# Predictions of a model fitted to DFT for possibly hypothetical materials

ML-r2SCAN run on TlZnIO6 in P312, no. 149 finished: predicted smallest direct band-gap energy Eg,dir = 0.48 eV
ML-r2SCAN run on Ca6ON2Br3 in C2/m, no. 12 finished: Poisson's ratio ν = 0.240
ML-r2SCAN+rVV10 shifted to the HSE06 gap run on Rb2ZnGeBr6 in R3 finished: refractive index n (λ = 589 nm) = 2.14
ML-r2SCAN run on Cu3V4Te8 in Cm, no. 8 finished: cohesive energy with SOC = 3.47 eV/atom